A fitted model's guesses

compound  symmetry  system  method  remark  result
amorphous Ge35Si22Se43  -  -  ML-r²SCAN  a learned potential made the glass  static dielectric constant ε_0 13.6
RbLiIn2H8  R-3m  -  ML-HSE  -  estimated E_gap 4.98 eV
amorphous Y42Ti31Hf16Zr11 oxide  -  -  ML-r2SCAN+rVV10  a learned potential made the glass  density 5.63 g/cm^3
In0.125Al0.3125Ga0.5625Sb/In0.6875Al0.25Ga0.0625As0.9375P0.0625 on InP(001)  -  -  ML-HSE06 + spin-orbit coupling  this method failed a lab check  E_v(In₀.₁₂₅Al₀.₃₁₂₅Ga₀.₅₆₂₅Sb) - E_v(In₀.₆₈₇₅Al₀.₂₅Ga₀.₀₆₂₅As₀.₉₃₇₅P₀.₀₆₂₅) 0.92 eV
Cs₄KNa₃Np₈O₂₈  P2₁/c  -  ML-r²SCAN  -  estimated E_gap 0.81 eV
2L-InTe  -  -  ML-r2SCAN+rVV10  this method failed a lab check  reversible work of separation per unit interface area 0.229 J/m²
MgSnAsP  I2₁2₁2₁  Mn replacing Sn  an ML model of the study of a defect (r2SCAN+rVV10, against HSE06's band edges)  further charges may be stable  energy of formation of the defect with the Fermi energy at the gap centre, in the growth limit that favours it 1.61 eV
delta-Cr  -  dilute Hf impurity  ML-r²SCAN  -  heat of solution with respect to the pure elemental solute 1.59 eV
GaP  F-43m  (111) face, from the bulk band edges  ML-HSE  -  valence band maximum below the vacuum level 5.31 eV
BaCrO₄  Pnma  (001) face, from the bulk band edges  ML-HSE  -  valence band maximum below the vacuum level 8.41 eV
Ge(SeO3)2  P21/c  N on O's site  ML-r2SCAN with HSE06 band edges  further charges may be stable  charge-state transition level (+1/0) referenced to the VBM 1.34 eV
CoAl(110)/CaTiO₃(100) (orthorhombic perovskite structure)  -  -  ML-r2SCAN+rVV10 with HSE06 band edges  -  Schottky barrier to the conduction band 0.15 eV
GeAs₂Se₄  C2/m  -  ML-r2SCAN+rVV10  -  E_f -0.10 eV atom⁻¹
SrGe2F6  C2/c  -  ML-r²SCAN  -  effective hole mass 3.4 m_e
amorphous Al41Si37Y22 oxide  -  -  ML-r2SCAN with HSE06's shift  a learned potential made the glass; this method failed a lab check  estimated Tauc band gap 6.33 eV
CaSb₂O₆  P-31m  neutral O monovacancy, oxygen-rich environment  ML-r²SCAN  -  formation energy 4.06 eV
CsBaCeSbO₆  Cm  -  ML-HSE  -  estimated E_gap 3.84 eV
FeCo₂Pt₆  Fmmm  (111) face  ML-r²SCAN  -  workfunction 4.89 eV
Mg2SiO4  Cmc21  Li on Mg's site  ML-DD-RSH-CAM  further charges may be stable  charge-state transition level (+1/0) referenced to the VBM 1.29 eV
film of SrHCl(101) on monoclinic HfZrO₄(001) [ferroelectric hafnia (100)]  -  -  ML-r2SCAN+rVV10 with HSE06 band edges  -  E_v(SrHCl) - E_v(HfZrO₄) 1.26 eV
V₆Cu₆MoIr  R-3m  (01-15) face  an ML model of the study of adsorption in HSE06 (starting from r2SCAN's structures)  -  E_ads of CO (HSE06) -2.46 eV
GdWS₄Cl  C2/m  -  ML-r2SCAN and HSE06  -  ε_s 8.2
V₄CAs₂  Pbam  -  ML-r²SCAN  -  elastic shear modulus 100 GPa
BaNb₃O₈  Amm2  (104) face  ML-r²SCAN  -  workfunction 3.29 eV
Rb2AgTaS4  P4/m  -  ML-r2SCAN+rVV10  -  estimated E_gap 2.66 eV
SiS₂  Fd-3m  (210) face  ML-r²SCAN  -  valence band maximum below the vacuum level 6.20 eV
interface of In₀.₅Ga₀.₅As with Hg₀.₆₂₅Cd₀.₃₇₅S, (001) orientation, at the in-plane lattice constant of InP  -  -  ML-HSE06 + spin-orbit coupling  this method failed a lab check  E_c(Hg₀.₆₂₅Cd₀.₃₇₅S) - E_c(In₀.₅Ga₀.₅As) -0.49 eV
Pr3SmAl4O12  P63cm  at 300 K  ML-r²SCAN  -  isotopically pure κ_ph 4.8 W/(m K)
Ti₉Ni₃Mo₄W₂  P3m1  -  ML-revTPSS  -  estimated E_gap 0.00 eV
Y₂WO₆  P2₁2₁2₁  interstitial Cu  ML-r2SCAN with HSE06 band edges  further charges may be stable  charge-state transition level (0/−1) referenced to the VBM 4.34 eV
CdBe  Fd-3m  -  ML-r²SCAN  -  electrical resistivity at 300 K 8.8 μΩ·cm
Mg2Mo2C  P-3m1  (0001) surface  ML-r2SCAN+rVV10  -  specific surface energy 0.89 J/m²